Rough figures, taken from calculations and perturbed at random.

Within approximate HSE06, the transition level ε(2+/0) measured from the VBM for the N_O–H_i pair in HfO2 (Pca21, #29) comes to about 1.7 eV.
The predicted transition level ε(+/0) measured from the VBM for the As_Si–Mg_Si pair in alpha-quartz SiO2 (P3221, #154) (remark: the host may rearrange around As_Si–Mg_Si(+1)), using approximate HSE06, is about 1.35 eV.
The approximate r2SCAN functional places the transition level ε(+/0) measured from the VBM for Ca on Ga's site next to In on Ga's site in wurtzite GaN (P63mc) at about 0.2 eV.
Our approximate PBE0 estimate of the transition level ε(+/-) measured from the VBM for the Sr_Hf–Ta_Hf pair in ordered Hf0.5Zr0.5O2 (Pc, #7, chemically ordered alloy) (remark: the host may rearrange around Sr_Hf–Ta_Hf(+1)) is 1.8 eV.
